Surrogate-model predictions

estimated HSE06 run on baddeleyite-type HfO2, titanium substituting for hafnium beside a B_Hf substitution finished: stabilization energy of the pair in B_Hf(-2) + Ti_Hf(-2) → B_Hf–Ti_Hf(-4) = -0.3 eV
ML-HSE06 run on 3C-SiC, one Cr atom in an interstitial position and Si occupying one C site side by side finished: binding energy in the neutral charge state = 0.62 eV
ML-HSE06 run on beta-Ga2O3 (space group C2/m), Cu_i interstitial beside a Si atom occupying a Ga site finished: binding energy for all-neutral constituents = 0.7 eV
ML-predicted HSE06 run on antiferrodistortive SrTiO3, Ga at a site normally held by O next to a single Sr vacancy finished: defect-pair binding energy for Ga_O(+1) + v_Sr(-2) → Ga_O–v_Sr(-1) = 1.15 eV
ML-HSE06 run on β-Si3N4, As at a site normally held by N adjacent to substitutional Y on the Si site finished: binding energy when E_F lies at the conduction band's bottom = -0.39 eV
ML-HSE06 run on hexagonal La2O3 (space group P-3m1), As_O-Hf_La complex finished: binding energy (positive if they attract) (between neutral defects) = 3.13 eV
estimated HSE06 run on zinc-blende GaAs, Nb_Ga-K_i complex finished: binding energy when E_F lies at the valence band's top = -0.49 eV
estimated HSE06 run on zinc-blende GaP (space group F-43m), C on P's site next to a vacancy of Ga finished: E_B (neutral) = 1.02 eV
estimated HSE06 run on 2H-WS2, nearest-neighbor pair of niobium in place of one tungsten atom and substitutional fluorine on the sulfur sublattice finished: binding energy (Fermi level at the conduction band's bottom) = 0.26 eV
ML-predicted HSE06 run on Hf0.5Zr0.5O2 in hafnia's polar orthorhombic form, with Hf and Zr in alternate (001) planes, Sr on Hf's site next to interstitial Be finished: binding energy for all-neutral constituents = 7.37 eV
ML-predicted HSE06 run on α-Al2O3, substitutional F on the O site as a nearest neighbour of the Mn-on-Al substitution finished: complex binding energy, F_O(+1) + Mn_Al(-1) → F_O–Mn_Al(0) = 0.81 eV
estimated HSE06 run on InGaZnO4 (space group P2/m), nearest-neighbour pair of a single Nb atom replacing Zn and a single Al atom replacing Zn, an ordered alloy finished: binding energy of the neutral pair = -0.26 eV
estimated HSE06 run on cubic Y2O3 (space group Ia-3), complex of a calcium atom occupying an yttrium site and a Mg_Y substitution finished: binding energy for E_F pinned at mid-gap = -0.16 eV
ML-HSE06 run on 2H-WSe2, complex of beryllium on the tungsten site and chlorine replacing a selenium atom finished: binding energy (positive if they attract) (Be_W(-1) + Cl_Se(+1) → Be_W–Cl_Se(0)) = 1.32 eV
surrogate HSE06 run on monoclinic ZrO2, N on O's site next to interstitial C finished: pair binding energy (N_O(-1) + C_i(-2) → N_O–C_i(-3)) = -0.26 eV
ML-HSE06 run on c-Si, Fe_Si-Mn_Si complex finished: pair binding energy for a Fermi level at the valence band's top = 0.28 eV
ML-HSE06 run on wurtzite AlN, one Ge atom in place of a host Al atom immediately neighbouring substitutional Fe on the Al site finished: association energy for Fe_Al(-1) + Ge_Al(+1) → Fe_Al–Ge_Al(0) = 0.62 eV
estimated HSE06 run on argutite (GeO2), Mg on the Ge sublattice directly beside a single Ba atom replacing Ge finished: neutral-state association energy = 2.5 eV
estimated HSE06 run on bixbyite In2O3, V_O defect in the first coordination shell of the Hf_In substitutional defect finished: binding energy (attraction positive) for Hf_In(+1) + v_O(+2) → Hf_In–v_O(+3) = -0.94 eV
surrogate HSE06 run on zircon-type HfSiO4, Mg substituting for Si beside an As_Si substitution finished: neutral binding energy = 4.44 eV
ML-predicted HSE06 run on cubic diamond (C), complex of aluminum on the carbon site and a gallium atom occupying a carbon site finished: binding energy with the Fermi level at the valence band's top = 3.51 eV
ML-estimated HSE06 run on rutile TiO2 (space group P42/mnm), first-neighbour pair formed by the Sr_Ti substitutional defect and the H interstitial finished: complex binding energy for total charge -1 = 0.16 eV
ML-HSE06 run on ZnTe (space group F-43m), complex of Cl substituting for Te and a W atom occupying a Zn site finished: pair binding energy at total charge +3 = -0.39 eV
estimated HSE06 run on wurtzite ZnO, Li_i-N_i pair finished: reaction energy gain for Li_i(+1) + N_i(-1) → Li_i–N_i(0) = 1.15 eV
ML-HSE06 run on germanium, Te_Ge-Fe_i pair finished: neutral-state association energy = 0.17 eV
ML-HSE06 run on CuAu-I ordered InGaAs2, 1NN complex of a single P atom replacing In with Sc substituting for In, an ordered alloy finished: binding energy (Fermi level at mid-gap) = 0.03 eV
ML-HSE06 run on α-quartz SiO2, extra, interstitial Cu atom next to an extra, interstitial Li atom finished: binding energy of the +2 complex = -0.99 eV
estimated HSE06 run on rutile SnO2, Ti_Sn substitutional defect with an extra H atom between lattice sites as its nearest neighbour finished: binding energy with the Fermi level at mid-gap = 0.23 eV
estimated HSE06 run on 2H-MoS2 (space group P63/mmc), substitutional Sb on the Mo site next to a vacancy on the S sublattice finished: E_B (neutral) = 0.39 eV
ML-HSE06 run on ZB InP, Ga on the P sublattice adjacent to the Si_In substitutional defect finished: binding energy of the neutral pair = 1.35 eV
surrogate HSE06 run on wurtzite GaN (space group P63mc), C on Ga's site next to Te on N's site finished: binding energy associated with C_Ga(+1) + Te_N(+1) + e⁻ → C_Ga–Te_N(+1) = 1.56 eV
ML-estimated HSE06 run on Si2N2O (space group Cmc21), In-on-Si substitution in the first coordination shell of a single Fe atom replacing Si finished: neutral-state association energy = 0.55 eV